PbSn0.75Hf0.25O3/KNbO3 interface, (001) orientation, at the in-plane lattice constant of NaTa0.25Nb0.75O3; an ML model of a dielectric-dependent hybrid with spin–orbit coupling (remark: this method failed a lab check); conduction band offset ΔEc (positive if lower in PbHf0.25Sn0.75O3): -1.04 eV
β-AlGaO3/β-Ga0.5Al1.5O3 interface, (001) orientation, at the in-plane lattice constant of β-Ga2O3; an ML model of a dielectric-dependent hybrid with spin–orbit coupling (remark: this method failed a lab check); conduction band offset ΔEc (positive if lower in β-AlGaO3): 0.37 eV
β-Ga1.5Al0.5O3/β-Ga0.75Al1.25O3 interface, (001) orientation, at the in-plane lattice constant of β-Al1.5In0.5O3; an ML model of a dielectric-dependent hybrid with spin–orbit coupling (remark: this method failed a lab check); conduction band offset ΔEc (positive if lower in β-Al0.5Ga1.5O3): 0.72 eV
PbTi0.25Zr0.75O3/BaTiO3 interface, (001) orientation, at the in-plane lattice constant of CaZrO3; an ML model of a dielectric-dependent hybrid with spin–orbit coupling (remark: this method failed a lab check); conduction band offset ΔEc (positive if lower in PbZr0.75Ti0.25O3): -0.63 eV
PbZr0.25C0.75O3/K0.5Ag0.5Nb0.75Sb0.25O3 on SrHf0.5Ge0.5O3(001); an ML model of a dielectric-dependent hybrid with spin–orbit coupling (remark: this method failed a lab check); conduction band offset ΔEc (positive if lower in PbZr0.25C0.75O3): -1.16 eV
AgNbO3/La0.5Bi0.5GaO3 on SrTiO3(001); an ML model of a dielectric-dependent hybrid with spin–orbit coupling (remark: this method failed a lab check); conduction band offset ΔEc (positive if lower in AgNbO3): 1.66 eV
SrZrO3/KTaO3 interface, (001) orientation, at the in-plane lattice constant of SrTiO3; an ML model of a dielectric-dependent hybrid with spin–orbit coupling (remark: this method failed a lab check); conduction band offset ΔEc (positive if lower in SrZrO3): -1.94 eV
AgTaO3/PbHf0.5Zr0.5O3 interface, (001) orientation, at the in-plane lattice constant of PbSn0.5Ti0.5O3; an ML model of a dielectric-dependent hybrid with spin–orbit coupling (remark: this method failed a lab check); conduction band offset ΔEc (positive if lower in AgTaO3): 0.35 eV
BaTiO3/Y0.5La0.5ScO3 interface, (001) orientation, at the in-plane lattice constant of SrSnO3; an ML model of a dielectric-dependent hybrid with spin–orbit coupling (remark: this method failed a lab check); conduction band offset ΔEc (positive if lower in BaTiO3): 2.82 eV
SrZrO3/KTaO3 on Sr0.5Ca0.5SnO3(001); an ML model of a dielectric-dependent hybrid with spin–orbit coupling (remark: this method failed a lab check); conduction band offset ΔEc (positive if lower in SrZrO3): -1.84 eV
PbSnO3/KTaO3 interface, (001) orientation, at the in-plane lattice constant of LaGaO3; an ML model of a dielectric-dependent hybrid with spin–orbit coupling (remark: this method failed a lab check); conduction band offset ΔEc (positive if lower in PbSnO3): -0.08 eV
Na0.5K0.5SbO3/SrTiO3 interface, (001) orientation, at the in-plane lattice constant of Ba0.5Pb0.5Sn0.5Ti0.5O3; an ML model of a dielectric-dependent hybrid with spin–orbit coupling (remark: this method failed a lab check); conduction band offset ΔEc (positive if lower in K0.5Na0.5SbO3): 2.11 eV
AgNbO3/LaLu0.5Sc0.5O3 interface, (001) orientation, at the in-plane lattice constant of Ba0.5Pb0.5Sn0.5Ti0.5O3; an ML model of a dielectric-dependent hybrid with spin–orbit coupling (remark: this method failed a lab check); conduction band offset ΔEc (positive if lower in AgNbO3): 3.63 eV
Sr0.5Pb0.5TiO3/Y0.5Bi0.5Al0.25Lu0.75O3 on K0.5Ag0.5TaO3(001); an ML model of a dielectric-dependent hybrid with spin–orbit coupling (remark: this method failed a lab check); conduction band offset ΔEc (positive if lower in Sr0.5Pb0.5TiO3): 1.63 eV
La0.5Y0.5Al0.25Sc0.75O3/SrHfO3 interface, (001) orientation, at the in-plane lattice constant of Ba0.5Ca0.5SnO3; an ML model of a dielectric-dependent hybrid with spin–orbit coupling (remark: this method failed a lab check); conduction band offset ΔEc (positive if lower in La0.5Y0.5Al0.25Sc0.75O3): -0.41 eV
Sr0.5Pb0.5Zr0.5Sn0.5O3/KNb0.25Ta0.75O3 interface, (001) orientation, at the in-plane lattice constant of KTaO3; an ML model of a dielectric-dependent hybrid with spin–orbit coupling (remark: this method failed a lab check); conduction band offset ΔEc (positive if lower in Sr0.5Pb0.5Zr0.5Sn0.5O3): -1.47 eV
NaSbO3/BiGaO3 interface, (001) orientation, at the in-plane lattice constant of NdGaO3; an ML model of a dielectric-dependent hybrid with spin–orbit coupling (remark: this method failed a lab check); conduction band offset ΔEc (positive if lower in NaSbO3): 1.56 eV
La0.5Bi0.5ScO3/BiInO3 on LaInO3(001); an ML model of a dielectric-dependent hybrid with spin–orbit coupling (remark: this method failed a lab check); conduction band offset ΔEc (positive if lower in La0.5Bi0.5ScO3): -0.30 eV
NaTaO3/YInO3 on La0.5Y0.5ScO3(001); an ML model of a dielectric-dependent hybrid with spin–orbit coupling (remark: this method failed a lab check); conduction band offset ΔEc (positive if lower in NaTaO3): 0.99 eV
Sr0.5Ca0.5Zr0.5Ti0.5O3/AgNbO3 on LaInO3(001); an ML model of a dielectric-dependent hybrid with spin–orbit coupling (remark: this method failed a lab check); conduction band offset ΔEc (positive if lower in Sr0.5Ca0.5Zr0.5Ti0.5O3): -1.31 eV
β-Ga2O3/β-In0.5Al1.5O3 interface, (−201) orientation, at the in-plane lattice constant of β-Al0.25Ga1.75O3; an ML model of a dielectric-dependent hybrid with spin–orbit coupling (remark: this method failed a lab check); conduction band offset ΔEc (positive if lower in β-Ga2O3): 0.98 eV
AgNbO3/KTaO3 interface, (001) orientation, at the in-plane lattice constant of La0.5Y0.5ScO3; an ML model of a dielectric-dependent hybrid with spin–orbit coupling (remark: this method failed a lab check); conduction band offset ΔEc (positive if lower in AgNbO3): 0.67 eV
La0.5Bi0.5ScO3/BaZrO3 on Y0.5Bi0.5Ga0.75Sc0.25O3(001); an ML model of a dielectric-dependent hybrid with spin–orbit coupling (remark: this method failed a lab check); conduction band offset ΔEc (positive if lower in La0.5Bi0.5ScO3): 0.14 eV
β-Al0.5In0.25Ga1.25O3/β-Al0.75In0.25GaO3 on β-Al0.5Ga1.5O3(001); an ML model of a dielectric-dependent hybrid with spin–orbit coupling (remark: this method failed a lab check); conduction band offset ΔEc (positive if lower in β-Al0.5In0.25Ga1.25O3): 0.25 eV
β-Ga1.75In0.25O3/β-AlGa0.75In0.25O3 interface, (001) orientation, at the in-plane lattice constant of β-Al0.5Ga1.5O3; an ML model of a dielectric-dependent hybrid with spin–orbit coupling (remark: this method failed a lab check); conduction band offset ΔEc (positive if lower in β-In0.25Ga1.75O3): 0.72 eV
NaTaO3/NaSbO3 on Sr0.5Pb0.5HfO3(001); an ML model of a dielectric-dependent hybrid with spin–orbit coupling (remark: this method failed a lab check); conduction band offset ΔEc (positive if lower in NaTaO3): -1.75 eV
Ba0.5Pb0.5SnO3/YInO3 on SrZrO3(001); an ML model of a dielectric-dependent hybrid with spin–orbit coupling (remark: this method failed a lab check); conduction band offset ΔEc (positive if lower in Ba0.5Pb0.5SnO3): 1.77 eV
NaNb0.75Ta0.25O3/SrZrO3 interface, (001) orientation, at the in-plane lattice constant of NaNbO3; an ML model of a dielectric-dependent hybrid with spin–orbit coupling (remark: this method failed a lab check); conduction band offset ΔEc (positive if lower in NaTa0.25Nb0.75O3): 2.03 eV
SrSnO3/Ag0.5K0.5TaO3 interface, (001) orientation, at the in-plane lattice constant of NaNbO3; an ML model of a dielectric-dependent hybrid with spin–orbit coupling (remark: this method failed a lab check); conduction band offset ΔEc (positive if lower in SrSnO3): -0.41 eV
β-Al1.5Ga0.5O3/β-Al0.75Ga1.25O3 on β-Ga2O3(010); an ML model of a dielectric-dependent hybrid with spin–orbit coupling (remark: this method failed a lab check); conduction band offset ΔEc (positive if lower in β-Al1.5Ga0.5O3): -0.69 eV
LaScO3/CaSnO3 interface, (001) orientation, at the in-plane lattice constant of BiInO3; an ML model of a dielectric-dependent hybrid with spin–orbit coupling (remark: this method failed a lab check); conduction band offset ΔEc (positive if lower in LaScO3): -2.47 eV
β-Al1.5Ga0.5O3/β-Ga2O3 on β-Ga2O3(−201); an ML model of a dielectric-dependent hybrid with spin–orbit coupling (remark: this method failed a lab check); conduction band offset ΔEc (positive if lower in β-Al1.5Ga0.5O3): -1.22 eV